Surrogate-model predictions

bixbyite indium sesquioxide, Be_In–O_i pair / estimated hybrid DFT (HSE06) / binding energy for Fermi level at the host's own trapped hole's level (positive if bound): 0.87 eV
baddeleyite-type hafnium dioxide, C_O–Cu_Hf pair / ML-estimated hybrid DFT (HSE06) / binding energy for C_O^{×} + Cu_Hf′′ -> (C_O–Cu_Hf)′′ (positive if bound): 2.41 eV
sinoite (disilicon dinitride oxide), P_O–S_O pair / ML-hybrid DFT (HSE06) / binding energy for P_O′ + S_O^{×} -> (P_O–S_O)′ (positive if bound): 0.16 eV
AlN (aluminium nitride), Cl_N–Li_i pair / ML-hybrid DFT (HSE06) / binding energy for Fermi level at the valence band maximum (positive if bound): -0.99 eV
cubic scandium(III) oxide (Ia-3), Mg_Sc–Zn_Sc pair / ML-hybrid DFT (HSE06) / binding energy for Mg_Sc′ + Zn_Sc^{×} -> (Mg_Sc–Zn_Sc)′ (positive if bound): 0.19 eV
alpha-aluminium oxide (R-3c), Cd_Al–N_O pair / ML-predicted hybrid DFT (HSE06) / binding energy for Cd_Al^{×} + N_O^{•••} -> (Cd_Al–N_O)^{•••} (positive if bound): 2.06 eV
A-type lanthanum(III) oxide, Mg_La–Re_La pair / ML-estimated hybrid DFT (HSE06) / binding energy for neutral defects (positive if bound): 3.38 eV
cubic calcium difluoride, B_Ca–Mg_Ca pair / estimated hybrid DFT (HSE06) / binding energy for B_Ca^{•} + Mg_Ca^{×} -> (B_Ca–Mg_Ca)^{•} (positive if bound): 0.4 eV
2H-tungsten(IV) selenide, As_W–Nb_W pair / surrogate hybrid DFT (HSE06) / binding energy for As_W^{•} + Nb_W′ -> (As_W–Nb_W)^{×} (positive if bound): 0.38 eV
C (Fd-3m), Mg on C's site next to vanadium (V, which isn't a vacancy) on C's site / ML-estimated hybrid DFT (HSE06) / binding energy for neutral defects (positive if bound): 4.68 eV
MgO (magnesia), Al_Mg–Hf_Mg pair / ML-predicted hybrid DFT (HSE06) / binding energy for Al_Mg^{•} + Hf_Mg^{•} -> (Al_Mg–Hf_Mg)^{••} (positive if bound): -0.3 eV
zinc-blende GaAs (F-43m), Al on Ga's site next to a vacancy of As / estimated hybrid DFT (HSE06) / binding energy for Al_Ga^{×} + Va_As′ -> (Al_Ga–Va_As)′ (positive if bound): 0.11 eV